Output of a DFT surrogate for real and hypothetical materials:

crystal & theory & remark & work of separation [J/m²] \\
\hline
SrO-terminated SrTiO₃ (001) with a CuZn (110) overlayer & ML-r²SCAN+rVV10 & this method failed a lab check & 0.81 \\